Rough figures, taken from calculations and perturbed at random

Calculations on the As_Ga-Ga_As pair in zinc-blende GaAs with approximate HSE06 yield a pair binding energy at total charge -2 of 1.53 eV. Calculations on the 1NN complex of Ge on the Al sublattice with the Zr_Al substitutional defect in α-Al2O3 with approximate HSE06 (remark: some electrons of Ge_Al–Zr_Al(-3) may be the host's own) yield a -2/-3 ionization level above the VBM of 8.53 eV. Calculations on an empty Cd lattice site as a nearest neighbour of substitutional P on the Te site in zinc-blende CdTe with approximate HSE06 (remark: the host may rearrange around P_Te–v_Cd(+1); P_Te–v_Cd can rearrange into a lower defect; the host may rearrange around P_Te(+1)) yield a binding energy of the +1 complex of 1.43 eV. Calculations on P(i)(+3) in rock-salt MgO with approximate r2SCAN yield a migration barrier (in all three dimensions) of 2.27 eV. With approximate HSE06, we obtain for an interstitial H atom in the first coordination shell of a single Mg atom replacing Ti in rutile TiO2 (remark: sensitive to the host's soft mode; the host may rearrange around Mg_Ti–H_i(+1)) a E(+1/-1) − E_VBM of 0.65 eV. Calculations on a complex of a Li atom occupying a Zn site and a vacancy on the O site in InGaZnO4 (P2/m) (an ordered alloy) with approximate HSE06 yield a fixed-charge binding energy for Li_Zn(-1) + v_O(0) → Li_Zn–v_O(-1) of 0.18 eV. With approximate HSE06, we obtain for arsenic substituting for boron next to substitutional carbon on the arsenic sublattice in zinc-blende BAs (remark: As_B–C_As(+1) can rearrange into a lower defect; As_B–C_As can rearrange into a lower defect) a binding energy evaluated at mid-gap of 2 eV. Calculations on Zr on Si's site next to interstitial Li in alpha-quartz SiO2 (P3221) with approximate HSE06 yield a binding energy at E_F = the valence band's top of 0.13 eV.